Estimates from a network trained on simulations for possibly hypothetical materials (not first-principles results):

When P63/mmc AgAlO2(10-10) deposited on I-4 Cu2ZnSnS4(100) is calculated with ML-r²SCAN+rVV10 (remark: this method failed a lab check), the ideal work of separation (W_sep) is 0.5 J m-2.